# Predictions of a model fitted to DFT (not simulated directly)

* InAs0.1875P0.8125/GaAs0.3125P0.6875 on InP(110): ML-HSE06 + spin-orbit coupling (remark: this method failed a lab check) electron barrier from the first layer into the second -0.01 eV
* InAs0.6875P0.3125/Hg0.0625Cd0.8125Mg0.125S0.8125Se0.1875, (001) orientation, at the in-plane lattice constant of InP: ML-HSE06 + spin-orbit coupling (remark: this method failed a lab check) electron barrier from the first layer into the second 0.15 eV